Surrogate-model predictions

Compound; Space group; System; Method; Migration barrier [eV]
WC-type TaN; P6̄m2; Va_N-mediated Zn_N diffusion; ML-DFT (r2SCAN); 4.66
tetragonal ZrO₂; P4₂/nmc; gallium hopping between interstitial positions, triply positive; ML-hybrid DFT (HSE06); 1.92
rutile SnO₂; P4₂/mnm; germanium hopping between interstitial positions, net charge +4; ML-estimated hybrid DFT (HSE06); 0.52
zircon-type ZrSiO₄; I4₁/amd; arsenic hopping between interstitial positions, singly negative; ML-predicted DFT (r2SCAN); 0.62
garnet Y₃Al₅O₁₂; Ia3̄d; Va_O-mediated Te_O diffusion, doubly positive; ML-hybrid DFT (HSE06); 2.78
bixbyite Y₂O₃; Ia3̄; palladium hopping between interstitial positions, net charge +4; ML-DFT (r2SCAN); 1.8
CaF2; Fm-3m; Ge migration by the interstitial mechanism, fluorite-type, charge +4; surrogate DFT (r2SCAN); 2.39
anatase TiO₂; I4₁/amd; Va_O-mediated F_O diffusion, singly positive; ML-DFT (r2SCAN); 2.34
GeO2; P42/mnm; Pd migration by the interstitial mechanism, rutile, charge 0; ML-estimated DFT (r2SCAN); 0.38
zinc-blende ZnS; F4̄3m; Va_Zn-mediated Zr_Zn diffusion, singly negative; estimated DFT (r2SCAN); 1.57
wurtzite BeO; P6₃mc; carbon hopping between interstitial positions, net charge 0; ML-estimated hybrid DFT (HSE06); 1.95
ZnTe; -; gold hopping between interstitial positions, singly positive; estimated hybrid DFT (HSE06); 0.38
TiN; -; helium hopping between interstitial positions; estimated DFT (r2SCAN); 0.69
4H-SiC; P6₃mc; Va_Si-mediated As_Si diffusion, triply positive; ML-predicted DFT (r2SCAN); 6.05
ordered crystalline InGaZnO₄; P2/m; barium hopping between interstitial positions, doubly positive; ML-hybrid DFT (HSE06); 1.44
Rh; -; Va_Rh-mediated Ag_Rh diffusion; ML-predicted DFT (r2SCAN); 1.86